Machine-learned estimates follow: all values approximate what the named method would give, and none is a calculation or measurement. Some random noise has been added.

The ML-estimated HSE06 result for the binding energy (cost of moving the two defects far apart, all species neutral) of substitutional Hf on the Be site and substitutional S on the O site on neighbouring sites in wurtzite BeO is -0.7 eV.
The table lists the ML-estimated HSE06 neutral complex binding energy for the nearest-neighbour configuration of the Ni_i defect and an extra Cr atom between lattice sites in bixbyite Sc2O3 as 1.03 eV.
Based on ML-estimated HSE06, the pairing energy (isolated neutral defects minus neutral pair, positive if bound) for the C_O substitutional defect next to the Zr interstitial in bixbyite Y2O3 is estimated at 6.21 eV.
With ML-estimated HSE06, the defect-pair binding energy for the nearest-neighbour pair of a single Zn interstitial and N occupying one O site in SiO2 (P3221) (remark: all defects neutral) is 5.29 eV.
